Q: What does ML-r2SCAN+rVV10 shifted to the HSE06 gap give for C20H24Br2Tc8O6S2 (P-1, No. 2)?
A: The V-number is 9.8.

Task: estimate the ML-r2SCAN+rVV10 result for Co(0001) on IrSi(010) (MnP structure).
Answer: interfacial separation 1.92 angstrom